# Surrogate-model predictions for possibly hypothetical materials (not calculations)

Calculations on monoclinic RbNaHfS3 (C2/c) with ML-r2SCAN+rVV10 yield a hole effective mass of 1.19 m_0.
With ML-r2SCAN+U, we obtain for SrCoCr2O8 (Cm) a hole effective mass of 5.3 m_0.
Calculations on rhombohedral TlBi2GaO6 (R3) with ML-r²SCAN yield a hole effective mass of 3.5 m_0.
Calculations on NaYTe2 (R-3m) with ML-r2SCAN+rVV10 yield a hole effective mass of 0.57 m_0.
Calculations on monoclinic SrFeBAs2O8(OH)2 (Cc) with ML-r2SCAN+U yield a hole effective mass of 9.4 m_0.
With ML-r2SCAN+rVV10, we obtain for monoclinic Rb3Y2NpSe6 (C2/m) a hole effective mass of 5.8 m_0.
With ML-r2SCAN+rVV10, we obtain for orthorhombic Na2MgCl4 (Imma) a hole effective mass of 3.9 m_0.
Calculations on monoclinic barium yttrium niobate (C2/m) with ML-r²SCAN yield a hole effective mass of 2.78 m_0.